In0.875Ga0.125As/InP on InAs(001) / ML-HSE06 + SOC (remark: this method failed a lab check) / hole barrier from the first layer into the second layer 0.27 eV
junction between Cd0.6875Zn0.3125S and Ga0.0625Al0.9375Sb, pseudomorphic on InP(001) / ML-HSE06 + SOC (remark: this method failed a lab check) / hole barrier from the first layer into the second layer -1.85 eV
junction between CdSe and AlSb, pseudomorphic on ZnTe(001) / ML-HSE06 + SOC (remark: this method failed a lab check) / hole barrier from the first layer into the second layer -1.21 eV
junction between InP0.5As0.5 and InP, pseudomorphic on InAs(001) / ML-HSE06 + SOC (remark: this method failed a lab check) / hole barrier from the first layer into the second layer 0.12 eV
junction between Al0.625In0.375As and Al0.4375In0.5625P, pseudomorphic on GaAs(001) / ML-HSE06 + SOC (remark: this method failed a lab check) / hole barrier from the first layer into the second layer 0.52 eV
junction between InSb0.125P0.875 and In0.5Al0.1875Ga0.3125As0.5625P0.4375, pseudomorphic on Cd0.25Mg0.75Se(110) / ML-HSE06 + SOC (remark: this method failed a lab check) / hole barrier from the first layer into the second layer 0.06 eV
junction between GaSb0.5As0.5 and Al0.6875Ga0.3125As0.75Sb0.25, pseudomorphic on In0.8125Ga0.1875P(001) / ML-HSE06 + SOC (remark: this method failed a lab check) / hole barrier from the first layer into the second layer 0.55 eV
junction between Ge0.3125Si0.6875 and Ga0.125Al0.875P, pseudomorphic on Ge(110) / ML-HSE06 + SOC (remark: this method failed a lab check) / hole barrier from the first layer into the second layer 0.95 eV
junction between Al0.5In0.5As and Zn0.5Cd0.5Se0.5625Te0.4375, pseudomorphic on InP(001) / ML-HSE06 + SOC (remark: this method failed a lab check) / hole barrier from the first layer into the second layer 0.02 eV
junction between Hg0.1875Zn0.8125S0.8125Te0.1875 and Zn0.375Mg0.625S0.1875Se0.8125, pseudomorphic on InP(001) / ML-HSE06 + SOC (remark: this method failed a lab check) / hole barrier from the first layer into the second layer 0.77 eV
junction between Ga0.25Al0.75P and Ga0.625Al0.375P, pseudomorphic on AlP(110) / ML-HSE06 + SOC (remark: this method failed a lab check) / hole barrier from the first layer into the second layer -0.23 eV
junction between Cd0.9375Zn0.0625Te and Ga0.125Al0.875Sb, pseudomorphic on CdTe(110) / ML-HSE06 + SOC (remark: this method failed a lab check) / hole barrier from the first layer into the second layer -0.57 eV
junction between In0.0625Ga0.9375As0.4375P0.5625 and Mg0.4375Zn0.5625Se, pseudomorphic on InP(001) / ML-HSE06 + SOC (remark: this method failed a lab check) / hole barrier from the first layer into the second layer 1.19 eV
GaSb/In0.6875Al0.3125As0.875Sb0.125 on InAs(001) / ML-HSE06 + SOC (remark: this method failed a lab check) / hole barrier from the first layer into the second layer 0.58 eV
junction between Ga0.625In0.375P and Cd0.1875Zn0.8125Se, pseudomorphic on GaAs(001) / ML-HSE06 + SOC (remark: this method failed a lab check) / hole barrier from the first layer into the second layer 0.37 eV
junction between Ga0.625Al0.375Sb and In0.6875Ga0.3125As0.375Sb0.625, pseudomorphic on InP0.625Sb0.375(001) / ML-HSE06 + SOC (remark: this method failed a lab check) / hole barrier from the first layer into the second layer -0.08 eV
junction between Hg0.6875Zn0.3125S0.5Te0.5 and Ga0.375Al0.625Sb, pseudomorphic on InAs(001) / ML-HSE06 + SOC (remark: this method failed a lab check) / hole barrier from the first layer into the second layer -0.46 eV
GaSb/In0.5625Al0.4375As0.5Sb0.5 on In0.75Ga0.25Sb(001) / ML-HSE06 + SOC (remark: this method failed a lab check) / hole barrier from the first layer into the second layer 0.40 eV
junction between Zn0.125Cd0.1875Mg0.6875Se and Al0.1875Ga0.8125As0.75Sb0.25, pseudomorphic on InP(001) / ML-HSE06 + SOC (remark: this method failed a lab check) / hole barrier from the first layer into the second layer -1.73 eV
junction between Cd0.9375Zn0.0625Se and MgTe0.25Se0.75, pseudomorphic on ZnTe(001) / ML-HSE06 + SOC (remark: this method failed a lab check) / hole barrier from the first layer into the second layer 0.24 eV
junction between InP0.625As0.375 and In0.0625Al0.9375As0.4375Sb0.5625, pseudomorphic on InAs0.625P0.375(001) / ML-HSE06 + SOC (remark: this method failed a lab check) / hole barrier from the first layer into the second layer -0.26 eV
junction between Al0.5Ga0.5As0.625Sb0.375 and In0.4375Al0.4375Ga0.125As, pseudomorphic on AlAs0.6875Sb0.3125(001) / ML-HSE06 + SOC (remark: this method failed a lab check) / hole barrier from the first layer into the second layer 0.38 eV
junction between In0.6875Ga0.3125As0.0625P0.75Sb0.1875 and In0.3125Al0.375Ga0.3125As, pseudomorphic on MgS(110) / ML-HSE06 + SOC (remark: this method failed a lab check) / hole barrier from the first layer into the second layer 0.27 eV
junction between Mg0.6875Cd0.3125S and Ga0.25Al0.75As, pseudomorphic on InP(001) / ML-HSE06 + SOC (remark: this method failed a lab check) / hole barrier from the first layer into the second layer -1.78 eV